Properties predicted by machine learning for materials that may not exist:

Calculations on Mg8Zr7In8Ga8Pt in #47 with ML-r2SCAN yield an incompressibility of 83 GPa.
Calculations on Zn7BeFe4(PO4)8 in #1 with ML-r²SCAN+U yield an incompressibility of 100 GPa.
With ML-PBEsol, we obtain for NaO2Ni3H9 in #164 an incompressibility of 66 GPa.
With ML-r²SCAN+rVV10, we obtain for Zr3Ir2Au4 in #12 an incompressibility of 182 GPa.
With ML-r²SCAN+rVV10, we obtain for HoBi10Sb4As3 in #8 an incompressibility of 38.0 GPa.
With ML-r²SCAN+U, we obtain for Sr30TiCrO32 in #123 an incompressibility of 91 GPa.
With ML-r2SCAN, we obtain for Li2Ca2MgSiN4 in #12 an incompressibility of 106 GPa.
With ML-r²SCAN+rVV10, we obtain for Zr7Ti2Co14Cu10 in #123 an incompressibility of 161 GPa.